Estimates, from a fitted model

IIRC the ML-estimated thermal conductivity κ of Ga1.99Ti0.01O3 is around 6.7 W/(m K).

Nominal ML-estimated thermal conductivity of K$_2$GeSe$_3$: 1.39 W m⁻¹ K⁻¹

<!-- Gd$_{2.96}$Pb$_{0.04}$Fe$_5$O$_{12}$ ML-estimated thermal conductivity: 0.0219 W/(cm K) -->

yeah Li2AgP has an ML-estimated thermal conductivity of 15 W/m·K